Surrogate-model predictions

| Crystal | Functional | Remark | Work of separation [J/m²] |
|---|---|---|---|
| monoclinic Hf2Te(001) on top of monoclinic LaTaO4(001) | ML-estimated r2SCAN+rVV10 | this method failed a lab check: work of separation | 1.03 |
| cubic CoGa(111) on top of hexagonal Nb3S4(10-10) | ML-estimated r2SCAN+rVV10 | - | 2.53 |
| hexagonal Tm(10-10) on top of monoclinic HfSe3(001) | ML-estimated r2SCAN+rVV10 | this method failed a lab check: work of separation | 2.84 |
| hexagonal Zr(10-10) on top of tetragonal Ba2ZrS4(001) | ML-estimated r2SCAN+rVV10 | this method failed a lab check: work of separation | 1.81 |
| trigonal Sc2C(0001) on top of rhombohedral NiS(10-11) | ML-estimated r2SCAN+rVV10 | - | 3.58 |
| hexagonal Nb3Te4(10-10) on top of tetragonal SrGa4(103) | ML-estimated r2SCAN+rVV10 | - | 1.11 |
| Sc(0001) on KCl(001) (rock salt structure) | ML-estimated r2SCAN+rVV10 | this method failed a lab check: a work of adhesion's change between two substrates | 0.47 |
| hexagonal Zr(0001) on top of cubic K(111) | ML-estimated r2SCAN+rVV10 | - | 0.99 |
| P4mm BaTiO3(210) on Fd-3m ZnFe2O4(110) | ML-estimated r2SCAN+rVV10 | - | 1.56 |
| cubic Ir(100) on top of cubic HoTl(111) | ML-estimated r2SCAN+rVV10 | - | 4.32 |
| orthorhombic Y4C5(010) on top of triclinic CaGe2O5(010) | ML-estimated r2SCAN+rVV10 | this method failed a lab check: work of separation | 1.62 |
| orthorhombic AuSn4(010) on top of orthorhombic PtGe2(010) | ML-estimated r2SCAN+rVV10 | - | 1.31 |
| tetragonal Hf2Si(101) on top of cubic Rb2O(111) | ML-estimated r2SCAN+rVV10 | this method failed a lab check: work of separation | 1.45 |
| I4/mmm HfH2(112) on Cmcm CsCuO(100) | ML-estimated r2SCAN+rVV10 | this method failed a lab check: work of separation | 1.55 |
| Ta(110)/scheelite-structured HfGeO4(112) | ML-estimated r2SCAN+rVV10 | this method failed a lab check: a work of adhesion's change between two substrates | 3.09 |
| cubic BaS(100) on top of cubic RbF(100) | ML-estimated r2SCAN+rVV10 | - | 0.32 |
| Pm-3m AuZn(111) on Fd-3m Pd13Te3(111) | ML-estimated r2SCAN+rVV10 | - | 3.26 |
| P42/mnm MoO2(001) on I4/mmm Ba2PbO4(001) | ML-estimated r2SCAN+rVV10 | this method failed a lab check: work of separation | 1.43 |
| P-3m1 Ba3MgNb2O9(11-20) on Pnma P2O5(100) | ML-estimated r2SCAN+rVV10 | - | 1.2 |
| cubic Rh(111) on top of cubic V3Sb(100) | ML-estimated r2SCAN+rVV10 | - | 4.67 |
| orthorhombic Ni2Si(001) on top of cubic Cs2ZrCl6(100) | ML-estimated r2SCAN+rVV10 | this method failed a lab check: work of separation | 0.35 |
| P63/mmc Ru(0001) on P63/mmc Nb2AlC(10-10) | ML-estimated r2SCAN+rVV10 | - | 3.11 |
| cubic TmAu(111) on top of hexagonal MoC(11-20) | ML-estimated r2SCAN+rVV10 | - | 3.18 |
| Pt(111) on TiSi2(010) (C49 structure) | ML-estimated r2SCAN+rVV10 | this method has passed no lab check, and failed one on pairs that react | 4.88 |